ML-r²SCAN+rVV10 predicts that trigonal Mg2In2SeS4 (P-3m1) has a directionally averaged lattice thermal conductivity κl at 300 K for a monoisotopic composition (Peierls–Boltzmann equation, r2SCAN) of 6.3 W/(m·K).

ML-r²SCAN+rVV10 predicts that Be7SiN6 (P-3m1) has an estimated band gap Eg of 4.00 eV.

ML-DD-RSH-CAM predicts that a Sr atom occupying an Ag lattice site in tetragonal AgCuZnSnSe4 (I-4) (remark: further charges may be stable) has a (0/+) charge transition level above the VBM of 1.01 eV.

ML-r²SCAN gives trigonal Mo5Au4Al4 (P-3m1) a shear modulus of 57 GPa.

ML-r²SCAN+U predicts that monoclinic C13H17NO4S (P2_1) has an estimated band gap Eg of 4.16 eV.

ML-r²SCAN predicts that K2PdSe2 (Immm) (at 300 K) has a lattice thermal conductivity without isotope scattering of 2.69 W/(m·K).

ML-HSE gives tetragonal Mn4CuSi3Ni18Rh6 (P4mm) an estimated band gap Eg of 0.00 eV.

ML-r²SCAN+rVV10 gives amorphous Ge73Ti16Sr11 oxide (remark: a learned potential made the glass) a mass density ρm of 4.01 g/cc.